Output of a DFT surrogate for known or invented materials.

ML-r²SCAN+rVV10 gives AgNa2LaCl6 (#146) an electron effective mass m* of 18.7 m_e.
ML-r²SCAN+rVV10 gives C6H5O7PSV2 (P-1) an electron effective mass m* of 15.1 m_e.
ML-r²SCAN predicts that NaLaW2O8 (sodium lanthanum tungstate) (#15) has an electron effective mass m* of 4.4 m_e.
ML-r²SCAN+U+rVV10 gives Na2MnCl5 (#107) an electron effective mass m* of 3.6 m_e.
ML-r²SCAN+rVV10 predicts that S12H24Si3 (#43) has an electron effective mass m* of 1.14 m_e.
ML-r²SCAN gives KPbTiTaO6 (P4/mmm) an electron effective mass m* of 0.69 m_e.
ML-r²SCAN predicts that LiYb4LaO8 (Cmmm) has an electron effective mass m* of 28 m_e.
ML-r²SCAN+rVV10 predicts that CsBrCl (C2/m) has an electron effective mass m* of 3.1 m_e.